Calculated results with some random noise added

{"formula": "wurtzite GaN", "sg": "P63mc", "case": "nearest-neighbor pair of Si replacing a Ga atom and a Si atom occupying a Ga site", "xc": "approximate HSE06", "neutral binding energy [eV]": -0.32}